Estimates, from a fitted model

For each compound: ML-estimated E_g [eV]; ML-estimated formation enthalpy per atom [eV/atom]; ML-estimated thermal conductivity [W/(m K)]
Al<sub>3</sub>LaTe<sub>6</sub> = 1.6, -0.93, 0.82
Ca<sub>2</sub>Sn<sub>2</sub>PtO<sub>8</sub> = 2.6, -2.17, 3.52
Er<sub>2</sub>W<sub>2</sub>O<sub>7</sub> = 0.49, -2.91, 3.66
Rb0.9K0.1TlO2 = 2.3, -1.18, 1.97
Sn<sub>0.96</sub>Cu<sub>0.04</sub>S<sub>2</sub> = 1.9, -0.50, 3.56
NaTlS<sub>2</sub> = 2.1, -0.69, 1.00
P-1 CrNa<sub>4</sub>S<sub>5</sub> = 1.6, -1.04, 1.27
Sb2S2.76O0.24 = 1.7, -0.35, 1.02
Rb<sub>2</sub>BaH<sub>12</sub>Se<sub>2</sub>O<sub>14</sub> = 5.3, -1.31, 0.86
P4/nmm TbMgTeO = 1.8, -2.29, 3.42
NaCoS2 = 1.0, -0.83, 4.64
Cc Na<sub>3</sub>Fe<sub>0.25</sub>Co<sub>0.75</sub>O<sub>3</sub> = 1.1, -1.59, 2.18
Pb3SI3Cl = 2.2, -0.70, 0.306
P2<sub>1</sub>2<sub>1</sub>2<sub>1</sub> Cs<sub>2</sub>HgGe<sub>3</sub>O<sub>8</sub> = 3.6, -1.78, 1.22
Tl<sub>2</sub>Al<sub>2</sub>SeS<sub>3</sub> = 2.5, -0.97, 0.75
Pr<sub>3</sub>Sb<sub>0.99</sub>Ta<sub>0.01</sub>O<sub>7</sub> = 4.3, -3.18, 1.61